Estimates, from a fitted model

Near room temperature, the ML-estimated formation enthalpy of Mo6O11F2 is -2.17 eV per atom.

Near room temperature, the ML-estimated formation enthalpy of Zn2W3O8 is -1.98 eV per atom.

Near room temperature, the ML-estimated temperature of fusion of F3As is 295 K.

Near room temperature, the ML-estimated band gap of AlN0.89As0.11 is 3.65 eV.

Near room temperature, the ML-estimated band gap of Zn0.3Mn0.7O1.33 is 2.17 eV.

Near room temperature, the ML-estimated atomic volume of MoOI4 is 36 Å^3.

Near room temperature, the ML-estimated static dielectric constant of Ca3Nb2CuO9 is 11.2.

Near room temperature, the ML-estimated band gap of SrMg2Bi2 is 0.07 eV.

Near room temperature, the ML-estimated Debye temperature of Ca0.9Sr0.1Au2 is 180 K.

Near room temperature, the ML-estimated Debye temperature of ZrNiP is 480 K.

Near room temperature, the ML-estimated Youngs modulus of Ti0.87Nb0.13C (Fm-3m) is 563 GPa.

Near room temperature, the ML-estimated band gap of NaYbP2S5.7Se0.3 is 1.96 eV.